Properties predicted by machine learning for known or invented materials (not calculations)

| formula | symmetry | functional | remark | result |
|---|---|---|---|---|
| Ca₄Se₅Y | #139 | ML-r2SCAN | - | r2SCAN plasma frequency 2.55 eV |
| Rh(001) bonded to Si-terminated A15-type Mo₃Si(110) | - | ML-r²SCAN+rVV10 | this method failed a lab check | separation work 4.95 J/m² |